Estimates from a network trained on simulations for possibly hypothetical materials (not calculations)

formula  functional  electron barrier [eV]
Fe(110) in contact with antifluorite-type Na2O(111)  ML-r2SCAN+rVV10 with HSE06 band edges  2.42
Ga(010) in contact with fluorite-type BaF2(110)  ML-r2SCAN+rVV10 with HSE06 band edges  3.64